Estimates, from a fitted model

For each compound: ML-estimated fundamental band gap [electronvolts]; ML-estimated static permittivity; ML-estimated Young's modulus [GPa]
Gd0.4Sc1.6Se3 | 1.07 21.2 80
Zn0.57Cd0.43Se | 2.15 9.4 59
Sr0.96La0.04MnO3 | 2.32 53 190
Ag2CdSnS4 | 1.82 9.0 41
Ca0.99Sr0.01MgSi2O6 | 7.91 7.8 170
Na5Co2S4Se | 1.57 8.7 38
Ga2Si2O7 | 6.38 7.7 200
RbH3S2O6 | 6.59 5.3 21
Sb1.64Bi0.36S3 | 1.42 85 43
Ba2MnEr6O12S4 | 2.53 13.7 120
FeHgMo3O8 | 1.01 15.3 140
Ag5AlSe4 | 1.27 12.3 38
AlCr0.5Fe0.5Nd2O6 | 2.45 21.9 240
In3AsSe3 | 1.25 12.4 41
Ba4SeBr6 | 4.64 9.4 35
Rb3NbSe4 | 2.55 7.6 17
Ta3Cs2Br9 | 1.36 6.8 20
InAs0.36Sb0.64 (space group F-43m) | 0.11 16.0 61
Sn0.97Pb0.03I2 | 2.34 29.2 20
TlNbS6 (space group Cc) | 1.66 10.9 34
Cu2.03Zn1.04Ge0.66Sn0.031Si0.279Se4 (space group I-4) | 1.47 11.4 75
Mn0.04V2Zn4.96O10 | 2.85 10.3 100
CsEuGeO4 | 3.37 10.7 74
Y3Mg2Ti4P3O22 | 3.57 12.7 170